Machine-learning estimates for possibly hypothetical materials:

At the ML-hybrid DFT (HSE06) level, Os$_{14}$Zn$_2$V$_2$Ca$_7$O$_{49}$ (Pm) shows a predicted least direct gap of 1.59 eV. According to ML-DFT (r2SCAN), AgCo$_2$Pd$_3$ (P4/mmm) has a hydrostatic bulk modulus of 164 GPa. At the ML-DFT (r2SCAN) level, Al$_{10}$Co$_2$La (Cmcm) shows a states at the Fermi level of 0.343 per eV per atom. At the ML-DFT (r2SCAN) level, InZr2SiN5 (Pnma) shows a volume of 12.2 Å³ per atom. At the ML-r²SCAN+rVV10 level, La3Al2Ag11Te3Pt (R3m) shows a states at Fermi level of 0.260 per eV per atom. At the ML-DFT (r2SCAN) level, RuMnDy$_2$ (P4/mmm) shows a reflectance (550 nm) of 48.2 %. According to ML-r²SCAN shifted to the HSE06 gap, Al$_{11}$Lu$_2$NaO$_{20}$ (P6$_3$mc) has a refractive index at 589 nm of 1.74. According to ML-DFT (r2SCAN), Pd$_3$CoLa$_6$ (P2$_1$/c) has an elastic constant (C11) of 60 GPa. According to ML-DFT (r2SCAN), NiTbSi$_3$ (I4mm) has an interband ε2 (0.75 eV) of 33.2. At the ML-DFT (r2SCAN) level, AlV$_2$ (C2/m) shows a reflectance (633 nm) of 55.5 %. At the ML-DFT (r2SCAN) level, RuAlF$_6$ (R-3) (300 K) shows a lattice thermal diffusivity of 5.5 mm²/s. At the ML-hybrid DFT (HSE06) level, ScHfSbO6 (P42nm) shows a predicted band gap with spin-orbit coupling of 4.78 eV.